Machine-learning estimates for possibly hypothetical materials:

Formula & Method & Remark & Valence band discontinuity ΔE$_v$ (positive if higher in GaSb) [eV] \\
\hline
GaSb/In$_{0.5}$Al$_{0.5}$As$_{0.75}$Sb$_{0.25}$ heterojunction, coherently strained to (110)-oriented AlAs$_{0.3125}$Sb$_{0.6875}$ & ML-HSE06 + SOC & this method failed a lab check & 0.76 \\